Estimates, from a fitted model

Each compound, then its ML-estimated compressional wave velocity [km/s]
LiBiSe2: 3.14
Cu0.49Ag0.51PbTe2: 2.71
ZrMnAl: 6.0
Ag2.99Ir0.01Au: 3.52
Ba0.92Ni4Sb2.4Sn9.6: 4.14
LuPt0.93Co0.07Sb: 4.09
HfCoP0.06Sb0.94 (F-43m): 4.82
Pd0.97Pt0.03: 4.53
SmVB4: 8.5
ZrTa2: 3.88
Ge2NbS: 5.6
Ba0.4Zn1.6Si0.39Ge0.6Bi0.01: 4.43
Sr0.06Ba0.94AgSb: 3.62
Sr3S0.5Se0.5O6: 5.2
Ca3Cr2Si3S12: 5.7
Rh2Se3: 4.78
Sr3Cr2(SiO4)3: 7.3
Ti2S3: 6.3
V2CS: 7.7
Fe0.2Ru0.8: 6.4
Ni4Sb9.41Sn2.59: 4.18
Ti2AlC0.1N0.9: 8.7
SrMg2As2 (P-3m1): 5.1
Co0.16Zn0.84O: 6.0